PbUSr2Cs3S8 (C2/m), interstitial S, in the growth limit that most favours this defect
functional: ML-r²SCAN+rVV10 with HSE06 band edges
remark: further charges may be stable
formation energy with the Fermi level at midgap: 0.75 eV

LaPt5/Cd2SeTe(110) Schottky junction
functional: ML-r2SCAN meta-GGA
energy per unit interface area: 0.42 J/m²

(111) ThBa2GeO6 surface (Fm-3m)
functional: ML-r2SCAN meta-GGA
ionization energy: 4.16 eV

(12-1) Pu3La3Rb4K2S12 surface (P2), from the bulk band edges
functional: ML-HSE06 hybrid DFT
ionization energy: 4.29 eV

(001) SnLaSrKO5 surface (P4/nmm)
functional: ML-r2SCAN meta-GGA
ionization energy: 4.12 eV

PtMoTe4 (P21/m), (001) surface
functional: ML-r²SCAN+rVV10
surface formation energy: 0.21 J/m²

ScZnSbS (R3m), N incorporated on the S sublattice
functional: ML-HSE06 hybrid DFT
remark: further charges may be stable
ε(0/1-) − E_v: 0.00 eV

NaTl-type LiGa(111) on top of rhombohedral RbSmSe2(10-14)
functional: ML-r²SCAN+rVV10
remark: this method failed a lab check
interface separation energy: 0.62 J/m²

ZnCr4Se8 (F-43m)
functional: ML-GGA-PBEsol
intrinsic resistivity at 300 K: 131 μΩ·cm

(001) Sc4Sb3N surface (P4/nmm)
functional: ML-GGA-PBEsol
work function: 4.45 eV

Y2CdO4 (C2/m), (100) surface
functional: ML-r2SCAN meta-GGA
surface formation energy: 0.77 J/m²

Mg3B3Sb4As (P21)
functional: ML-HSE06 hybrid DFT
predicted bandgap: 1.29 eV